Rb2Al2O3Cl2 [C2/m]
functional: ML-DFT-r2SCAN
stabilisation energy of the electron polaron: 130 meV

Al3VO7 [C2221]
functional: ML-DFT-r2SCAN
stabilisation energy of the electron polaron: 318 meV

Ag2CdSnSe2Te2 [C2]
functional: ML-r2SCAN+rVV10 and r2SCAN
stabilisation energy of the electron polaron: 1 meV

BaMg5As4 [P-4m2]
functional: ML-r2SCAN+rVV10 and r2SCAN
stabilisation energy of the electron polaron: 23 meV

ZnCu2C3N6 [R3]
functional: ML-DFT-r2SCAN
stabilisation energy of the electron polaron: 102 meV

BaRh2O4 [Fd-3m]
functional: ML-r2SCAN+U
stabilisation energy of the electron polaron: 58 meV

BaNd2CdO5 [I4/mcm]
functional: ML-DFT-r2SCAN
stabilisation energy of the electron polaron: 124 meV

BeCd3Se4 [I-42m]
functional: ML-DFT-r2SCAN
stabilisation energy of the electron polaron: 12 meV

Sr2ScAlS5 [Cmc21]
functional: ML-DFT-r2SCAN
stabilisation energy of the electron polaron: 76 meV

Mg2SnSe4 [Cmmm]
functional: ML-DFT-r2SCAN
stabilisation energy of the electron polaron: 25 meV

Bi2Te2S [R-3m]
functional: ML-r2SCAN+rVV10 and r2SCAN
stabilisation energy of the electron polaron: 7 meV

MgSc4GeSe8 [R-3m]
functional: ML-DFT-r2SCAN
stabilisation energy of the electron polaron: 43 meV